Estimates, from a fitted model

Columns: ML-estimated elastic constant C11 [gigapascals]; ML-estimated shear modulus [GPa]; ML-estimated enthalpy of formation from the elements [eV atom⁻¹]
RbGaAg8Te4Se10: 44 10.9 -0.25
TbSbO4: 280 68 -2.68
LaSb12Pt4: 160 37.1 -0.52
Sn2Ge: 80 27.8 0.01
GaSbS4: 39 13.4 -0.47
Sr4LiCu3F15: 100 29.7 -3.24
AlCoF6: 80 45.4 -3.00
CePt4 intermetallic (No. 194): 260 69 -0.75
Y2Te2O7: 140 41.1 -2.48
iron palladium oxide (FePdO2): 250 70 -1.14